# Approximate values from a learned model (not first-principles results)

With ML-HSE06, we obtain for the (11-1) face of monoclinic SmSc3S6 (space group P21/m) (from the bulk band edges) (remark: 4f levels left out) a valence band maximum below the vacuum level of 6.54 eV.

Calculations on the (011) face of orthorhombic NaBaInS3 (space group Cmcm) with an ML model of the study of adsorption in HSE06 (starting from r²SCAN's structures) yield an energy of hydrogen adsorption with the Heyd–Scuseria–Ernzerhof (HSE06) functional of 0.57 eV.

Calculations on non-crystalline Te66Ga15Sb13Se6 with ML-r²SCAN with HSE06's shift (remark: a learned potential made the glass; this method failed a lab check) yield a predicted Tauc gap of 0.67 eV.

With ML-HSE06+SOC, we obtain for the MgS0.875Se0.125/GaAs0.0625Sb0.9375 heterojunction grown on InP(001) (remark: this method failed a lab check) a valence band discontinuity ΔE_v (positive if higher in MgS0.875Se0.125) of -2.49 eV.

Calculations on tetragonal Na3MoO5 (space group P42/ncm) with ML-r²SCAN+U yield a bulk modulus K of 38.5 GPa.

Calculations on the (001) surface of SrFe2Al3 (space group Cmcm) with ML-r2SCAN yield a WF of 3.49 eV.

Calculations on a neutral missing calcium atom in orthorhombic Ca2AlSi3 (space group Imm2) (Ca-rich chemical potentials) with ML-r2SCAN yield an energy of formation of 2.39 eV.

Calculations on a chlorine dopant on an oxygen site in cubic MgCd3O4 (space group P-43m) with ML-r²SCAN with HSE06 band edges (remark: further charges may be stable) yield a charge-state transition level (+/0) referenced to the VBM of 1.79 eV.

Calculations on rhombohedral KYSe2 (space group R-3m) with ML-r²SCAN and r²SCAN+rVV10 yield a high-frequency dielectric constant of 5.00.

Calculations on monoclinic Ba3Zn2Ge4 (space group C2/m) with ML-PBEsol yield a bulk modulus K of 48.3 GPa.

Calculations on largely disordered CaCr deposited on a-Al2O3 with ML-r2SCAN (remark: a learned potential made the glass; this method failed a lab check) yield an eWF of 3.22 eV.

With ML-HSE06, we obtain for rhombohedral Mn2Sn(PO4)3 (space group R-3c) a predicted energy band gap of 0.06 eV.